Predictions of a model fitted to DFT for known or invented materials (not calculations):

ML-hybrid DFT (HSE06) run on YPu3Cl6O3 (space group I-4) finished: estimated band gap = 2.93 eV
ML-hybrid DFT (HSE06) run on ordered GeTe0.5Se1.5 (space group Pmn21, No. 31) finished: estimated band gap = 0.00 eV
ML-hybrid DFT (HSE06) run on TlLiBr2 (space group Cmcm, No. 63) finished: estimated band gap = 3.83 eV
ML-hybrid DFT (HSE06) run on Re2PS4I2 (space group P-1) finished: estimated band gap = 2.26 eV